To the reader: each result here is what a machine-learned model estimates the named functional would give, not a calculation or measurement. Some random noise has been added.

The ML-estimated HSE06 number for the binding energy (cost of moving the two defects far apart, all species neutral) of Ti on the Sn sublattice as a nearest neighbour of vanadium at an interstitial site in SnO is about -0.7 eV.
The predicted defect-pair binding energy (all species neutral, positive for attraction) for the nearest-neighbour configuration of a single O vacancy and a single Cu atom replacing N in Si2N2O, using ML-estimated HSE06, is 2.5 eV.
With the ML-estimated HSE06 functional, the pair binding strength (energy by which the neutral pair lies below its separate neutral constituents) for BAs with S substituting for As sitting right next to the S-on-As substitution works out to about 0.8 eV.
This section concerns a complex of B occupying one Cd site and the Zn-on-Cd substitution at nearest-neighbour separation in CdTe, whose neutral binding energy (referenced to the two isolated neutral defects, positive if pairing is favoured) in ML-estimated HSE06 is about 0.4 eV.
ML-estimated HSE06 puts the defect-pair binding energy (all species neutral, positive for attraction) for the 1NN complex of S occupying one O site with a single Sc interstitial in θ-Al2O3 at -1.13 eV.
Checked the ML-estimated HSE06 pair stabilization energy (energy saved by combining two neutral defects into a neutral complex) for a defect pair in InGaAs2 with Zr on the Ga sublattice next to Mn substituting for Ga and got 0.5 eV.
According to ML-estimated HSE06, the pairwise binding energy for a defect pair in Si2N2O with the Hf_i defect next to the P-on-O substitution (remark: all defects neutral) equals 5.29 eV.
With ML-estimated HSE06, the complex binding energy (sum of the two neutral formation energies minus that of the neutral pair) for a single Au atom replacing Al directly beside Cl at a site normally held by O in LaAlO3 is 5.1 eV.
ML-estimated HSE06 predicts the binding energy (energy released when two neutral defects form a neutral pair) for Zr on the B sublattice paired with the Sr-on-B substitution at nearest-neighbour distance in bulk hexagonal BN to be about 5.48 eV.
The ML-estimated HSE06 prediction for the pair binding energy (neutral charge states, negative if unbound) of a single Al interstitial as a nearest neighbour of a single W interstitial in ZrO2 (P21/c) is -0.5 eV.
Within ML-estimated HSE06, the binding energy (cost of moving the two defects far apart, all species neutral) for a single Na interstitial and interstitial Pd in adjacent positions in the ZrSiO4 (I41/amd) lattice comes to 1.13 eV.
For a system consisting of a complex of a single O vacancy and Zr at an interstitial site at nearest-neighbour separation in Hf0.5Zr0.5O2 in hafnia's polar orthorhombic form, with Hf and Zr in alternate (001) planes, the ML-estimated HSE06 pair binding energy (neutral charge states, negative if unbound) is 1.1 eV.
For the first-neighbour pair formed by Si on the Sn sublattice and a single Li atom replacing Sn in SnO, the pair binding energy (neutral charge states, negative if unbound) at the ML-estimated HSE06 level of theory is about 1.2 eV.
Modelling a complex of C at an interstitial site and the Cl-on-O substitution at nearest-neighbour separation in ZnO with ML-estimated HSE06, one finds that the pair binding energy (neutral charge states, negative if unbound) is 0.70 eV.
The ML-estimated HSE06 functional places the binding energy (neutral pair relative to its separate neutral parts, positive if bound) for the nearest-neighbour pair of interstitial Ni and the N-on-P substitution in InP (F-43m) at 0.7 eV.
The ML-estimated HSE06 data give the association energy (energy released on pairing, with all species neutral) for one Pd atom in an interstitial position and substitutional Al on the Ti site side by side in TiO2 (P42/mnm) as 3.45 eV.
